Note: every value here is a machine-learned estimate of the named method's result; none was calculated or measured. Some random noise has been added.

Next is the SiN$_{0.52}$O$_{1.22}$/Si(001) heterointerface hosting a single carbon interstitial (remark: an idealized interface; a learned potential made the glass), where ML-predicted DFT (r2SCAN) puts the segregation energy (energy change on moving the dopant from inside the semiconductor to its most stable interface site) at -1.4 eV.
If you need the dopant segregation energy (positive if the dopant prefers the semiconductor interior to every interface site) for nitrogen on the Ge sublattice at the Ge(110) face beneath a layer of Er$_{3}$Si$_{5}$ (AlB2 type with ordered vacancies) (remark: an idealized interface), ML-predicted DFT (r2SCAN) gives about -2.2 eV.
Entry for one molybdenum atom in an interstitial position located at the Si(001)/Zr$_{0.9}$Al$_{0.1}$O$_{1.95}$ boundary (remark: an idealized interface; a learned potential made the glass): ML-predicted DFT (r2SCAN) dopant segregation energy (positive if the dopant prefers the semiconductor interior to every interface site) = about 0.2 eV.
The segregation energy (negative when the best interface site is more stable than a site inside the semiconductor) that ML-predicted DFT (r2SCAN) assigns to interstitial carbon at the interface of Si(001) with an overlayer of ZrRh$_{3}$ (remark: an idealized interface) is -2.1 eV.
We report the ML-predicted DFT (r2SCAN) segregation energy per atom (most stable interface position minus a position inside the semiconductor) for chromium at an interstitial site at the interface between Zr$_{2}$Si and Si(111) (remark: an idealized interface) as -1.9 eV.
The ML-predicted DFT (r2SCAN) value of the segregation energy (final minus initial energy as the dopant leaves the semiconductor interior for the best interface site) for one gold atom in an interstitial position where WSi$_{2}$ (MoSi2 type) meets Ge(110) (remark: an idealized interface) is about -2.8 eV.
What does ML-predicted DFT (r2SCAN) give for the dopant segregation energy (best interface site relative to the semiconductor interior, negative if the interface is preferred) of one selenium atom in place of a host Ge atom at the buried interface of Pt$_{2}$Sn$_{3}$ (relaxed from COD 1522860)-covered Ge(110) (remark: an idealized interface)? -2.0 eV.
Based on ML-predicted DFT (r2SCAN), the solute segregation energy (energy with the dopant at its preferred interface site less that with it in the semiconductor) for the tungsten interstitial at the Ge(110) face beneath a layer of ZrC (rock salt) (remark: an idealized interface) is estimated at -3.3 eV.
With ML-predicted DFT (r2SCAN), the bulk-to-interface segregation energy for an interface between Ba and Si(001) containing a single fluorine interstitial (remark: an idealized interface) is -4.40 eV.
